ML-r²SCAN+rVV10 predicts that the zirconium (0001)/bismuth oxide (−101) interface (remark: this method failed a lab check) has a separation work of 4.35 J m-2.

ML-r²SCAN+rVV10 predicts that the cobalt (0001)/ruthenium dioxide (100) interface (remark: this method failed a lab check) has a separation work of 2.72 J m-2.

ML-r²SCAN+rVV10 predicts that the titanium aluminide (101)/Zr-terminated zirconium diboride (0001) interface (remark: this method failed a lab check) has a separation work of 3.87 J m-2.

ML-r²SCAN+rVV10 predicts that CuZn(110) on VSi2(0001) (C40 structure) (remark: this method failed a lab check) has a separation work of 2.97 J m-2.

ML-r²SCAN+rVV10 predicts that the cerium (001)/ε-TaN-structured tantalum nitride (11−20) interface (remark: this method failed a lab check) has a separation work of 2.99 J m-2.

ML-r²SCAN+rVV10 predicts that the nickel (001)/niobium disilicide (11−21) interface (remark: this method failed a lab check) has a separation work of 4.55 J m-2.

ML-r²SCAN+rVV10 predicts that the chromium (110)/α-silicon nitride-structured silicon nitride (0001) interface (remark: this method failed a lab check) has a separation work of 3.05 J m-2.

ML-r²SCAN+rVV10 gives the lithium (110)/K-terminated potassium magnesium fluoride (001) interface (remark: this method failed a lab check) a separation work of 0.29 J m-2.

ML-r²SCAN+rVV10 gives the iridium (111)/C-terminated molybdenum monocarbide (0001) interface (remark: this method failed a lab check) a separation work of 5.78 J m-2.

ML-r²SCAN+rVV10 gives the silver (001)/hafnium carbide (110) interface (remark: this method failed a lab check) a separation work of 2.54 J m-2.

ML-r²SCAN+rVV10 predicts that Tl(0001) on Zr-ended SrZrO3(010) (orthorhombic perovskite structure) (remark: this method failed a lab check) has a separation work of 0.61 J m-2.

ML-r²SCAN+rVV10 gives the zinc (0001)/C54-structured titanium disilicide (010) interface (remark: this method failed a lab check) a separation work of 1.84 J m-2.